compound & symmetry & theory & spin-splitting coefficient αCB [eV Å] \\
\hline
Bi2MgTe4 & Fd-3m & ML-r2SCAN+SOC & 0.0000 \\
ErV3O9 & No. 15 & ML-r2SCAN+SOC & 0.0000 \\
K4SrF6 & No. 167 & ML-r2SCAN+SOC & 0.0000 \\
SrMgSn2S4 & No. 10 & ML-r2SCAN+SOC & 0.0000 \\
InGe3N3 & C2/c & ML-r2SCAN+SOC & 0.0000 \\
RbSbO2 & No. 14 & ML-r2SCAN+SOC & 0.0000 \\
Zn3WN4 & No. 31 & ML-r2SCAN+SOC & 0.0943 \\
Ca3OTe2 & C2/c & ML-r2SCAN+SOC & 0.0000 \\
Tl2AgNbTe4 & No. 70 & ML-r2SCAN+SOC & 0.0000 \\
Sr3Ba2Bi4 & No. 14 & ML-r2SCAN+SOC & 0.0000 \\
Ba4Ca2In2O11 & No. 9 & ML-r2SCAN+SOC & 0.0663 \\
Ca2TaCd5AsO12 & No. 5 & ML-r2SCAN+SOC & 0.0598 \\
ordered SrS0.75Se0.25 & No. 13 & ML-r2SCAN+SOC & 0.0000 \\
ordered KMg0.5Cd0.5F3 & No. 225 & ML-r2SCAN+SOC & 0.0000 \\
Y2SeS2 & No. 71 & ML-r2SCAN+SOC & 0.0000 \\
Sn8H15IO2 & P-1 & ML-r2SCAN+SOC & 0.0000 \\
K4MgF6 & R-3c & ML-r2SCAN+SOC & 0.0000 \\
AgAl(SO4)2 & C2/m & ML-r2SCAN+SOC & 0.0000 \\
RbSn2F5 & No. 20 & ML-r2SCAN+SOC & 0.1446 \\
Li2Mg3MnO6 & No. 12 & ML-r2SCAN+SOC & 0.0000 \\
Ag2ZnGeSe2S2 & No. 42 & ML-r2SCAN+SOC & 0.2421 \\
Ag3InS3 & P21/c & ML-r2SCAN+SOC & 0.0000 \\
K2CaCl4 & No. 55 & ML-r2SCAN+SOC & 0.0000 \\
MnZn3Hg2S6 & No. 10 & ML-r2SCAN+SOC & 0.0000 \\
AuPr3O6 & No. 2 & ML-r2SCAN+SOC & 0.0000 \\
C10H10Cl2Cu2N2 & No. 2 & ML-r2SCAN+SOC & 0.0000 \\
Rb3Mg2SrF9 & No. 146 & ML-r2SCAN+SOC & 0.0621 \\
K3BiAs6S12 & P-3 & ML-r2SCAN+SOC & 0.0000 \\
Al7In7SiTe14Se3 & No. 2 & ML-r2SCAN+SOC & 0.0009 \\
Cs3Ag2Cl5 & Pnma & ML-r2SCAN+SOC & 0.0000 \\
Cd3Ga2Cl8 & No. 12 & ML-r2SCAN+SOC & 0.0000 \\
LaMgCo2H8 & P-3 & ML-r2SCAN+SOC & 0.0000 \\